ML estimates for real and hypothetical materials

Crystal  Space group  System  Theory  Defect formation energy [eV]
KGdP₄O₁₂  #15  neutral V_O center, O-rich  ML-r2SCAN  3.98
CoBe₃O (cobalt beryllium oxide)  #115  neutral V_Be center, Be-rich  ML-r2SCAN  0.46
SrMg₄Ir₂ intermetallic  #136  neutral V_Mg center, Mg-rich  ML-r2SCAN  1.83
HfSi2  Cmcm  neutral Hf vacancy, Hf-rich  ML-r2SCAN  3.28